Q: What does ML-r²SCAN+rVV10 give for the Nb2NiS6 bilayer (remark: this method failed a lab check)?
A: The reversible work of separation per unit interface area is 0.34 J m-2.

Q: What does ML-r²SCAN+rVV10 with HSE06 band edges give for Ama2 Sr2SnS4(010) on P21/c La2SiO5(010)?
A: The valence-band edge of Sr2SnS4 above that of La2SiO5 is 1.4 eV.

Task: estimate the ML-DFT (r2SCAN) result for ordered MgTe0.125S0.875 in C2, No. 5 (remark: without LO-TO splitting).
Answer: highest Γ-point phonon frequency 365 cm⁻¹

Q: What does ML-DFT (r2SCAN) give for CaPtInGe in Cmc21?
A: The E_f is -0.8 eV per atom.

Q: What does ML-r²SCAN+rVV10 with HSE06 band edges give for Ir (001)/KCl (001)?
A: The electron injection barrier is 3.2 eV.

Task: estimate the ML-DFT (r2SCAN) result for Mn1 S2 V1 in P6_3/mmc, No. 194.
Answer: elastic shear modulus 53 GPa

Q: What does ML-r²SCAN+rVV10 give for Pt (100) grown on GeSe (100) (remark: this method failed a lab check)?
A: The work of separation (WoS) is 2.3 J m-2.

Q: What does ML-r²SCAN+rVV10 give for ZnAs2 (zinc diarsenide) in Pa-3, No. 205?
A: The B0 is 72 GPa.

Task: estimate the ML-DFT (r2SCAN) result for an amorphous SiO2/HfO2 stack with an oxide layer whose cations are 75% aluminum and 25% lanthanum (remark: a learned potential made the glass; this method failed a lab check; the HfO2 is largely crystalline).
Answer: Vth shift -0.16 V

Q: What does ML-r²SCAN with HSE06 band edges give for a Zn interstitial in ordered Mg0.2Zn0.8S in P3m1, No. 156 (in the growth limit that most favours this defect) (remark: further charges may be stable)?
A: The energy of defect formation with the Fermi level at the gap centre is 2.1 eV.

Task: estimate the ML-r²SCAN with HSE06 band edges result for a vacant Zn site in O3 Ra1 Zn2 in Immm, No. 71 (in the growth limit that most favours this defect) (remark: further charges may be stable).
Answer: energy of defect formation with the Fermi level at the gap centre 0.8 eV

Task: estimate the ML-DFT (r2SCAN) result for HfWC2 in R-3m.
Answer: E_f -0.5 eV per atom

Q: What does ML-DFT (r2SCAN) give for a neutral F vacancy in Ra2WO3F4 in Cc (F-rich)?
A: The E_f is 5.3 eV.

Q: What does ML-DFT (r2SCAN) give for an amorphous SiO2/HfO2 stack with an oxide layer whose cations are 75% boron and 25% dysprosium (remark: a learned potential made the glass; this method failed a lab check; the HfO2 is largely crystalline)?
A: The Vth shift is -0.23 V.

Task: estimate the ML-r²SCAN+rVV10 with HSE06 band edges result for a MgF2 (110)/HfS3 (001) heterostructure.
Answer: valence-band edge of MgF2 above that of HfS3 -4.9 eV

Q: What does ML-DFT (r2SCAN) give for the (100) surface of TiIn2 in P4/mmm?
A: The surface energy γ is 1.0 J m-2.

Q: What does ML-DFT (r2SCAN) give for the Na9 S16 Sb1 W3(101) surface in P-4, No. 81 (from the bulk band edges)?
A: The VBM depth below vacuum is 5.5 eV.

Task: estimate the ML-RPBE result for the (10-14) surface of Y2InTe4 in R-3m.
Answer: RPBE adsorption energy of OOH 3.1 eV

Task: estimate the ML-DFT (r2SCAN) result for Ba3 P4 Sn1 in Pnma, No. 62.
Answer: mh 0.7 m_0

Task: estimate the ML-r²SCAN+rVV10 with HSE06 band edges result for a Pb (110)/BaSiN2 (010) stack (remark: this method failed a lab check).
Answer: electron injection barrier 3.3 eV

Task: estimate the ML-DFT (r2SCAN) result for a Pt3In/O-terminated diamond (100) stack.
Answer: interfacial energy -0.3 J m-2

Q: What does ML-DFT (r2SCAN) give for Ga6 Mg5 O14 in P-31c, No. 163?
A: The electronic contribution to the dielectric constant is 3.5.

Q: What does ML-DFT (r2SCAN) give for Er4 Pr3 S12 Tb1 in P2_1/m, No. 11?
A: The average linear thermal expansion coefficient at 300 K is 10 ppm/K.

Q: What does ML-r²SCAN+rVV10 give for Be2 Ca1 Cd3 Te6 in P4_12_12, No. 92?
A: The mh is 0.8 m_0.

Task: estimate the ML-r²SCAN+rVV10 result for RuO2 (110)/ML MoS2.
Answer: unrelaxed separation energy per unit area 0.4 J m-2

Q: What does an ML model of a learned potential give for amorphous manganese-germanium-selenium-sulfur (3 at.% Mn, 51 at.% Ge, 22 at.% Se and 24 at.% S)?
A: The density ρ is 4.2 g/cm³.

Q: What does ML-r²SCAN+rVV10 give for the (110) surface of KRh2As2 in I4/mmm?
A: The vacuum work function is 3.5 eV.

Task: estimate the ML-DFT (r2SCAN) result for Ag4Au3In in Immm.
Answer: E_f -0.1 eV per atom

Task: estimate the ML-DFT (r2SCAN) result for Al15 Hf2 Mg2 Pd15 Y4 in P1, No. 1.
Answer: E_f -0.8 eV per atom

Q: What does ML-r²SCAN+rVV10 give for amorphous La77Hf15Sr8 oxide (remark: a learned potential made the glass)?
A: The E is 81 GPa.

Q: What does ML-hybrid DFT (HSE06) give for Cd1 Mg2 S3 in Fdd2, No. 43?
A: The estimated energy band gap is 3.6 eV.

Q: What does ML-r²SCAN+rVV10 give for amorphous Ge20Si16S33Te31 (remark: a learned potential made the glass)?
A: The density ρ is 3.7 g/cm³.